{"formula": "Na2BaP2O7", "sg": "P2_1, no. 4", "xc": "ML-r2SCAN+U", "hole density of states mass [m_e]": 9.7}
{"formula": "IOCl3", "sg": "P2_12_12_1, no. 19", "xc": "ML-r2SCAN+rVV10", "hole density of states mass [m_e]": 4.9}
{"formula": "Li4PbPtO6", "sg": "C2, no. 5", "xc": "ML-r2SCAN", "hole density of states mass [m_e]": 5.4}
{"formula": "(P3N5H5F4)(P2O2NF4)", "sg": "P-1, no. 2", "xc": "ML-r2SCAN+rVV10", "hole density of states mass [m_e]": 10.0}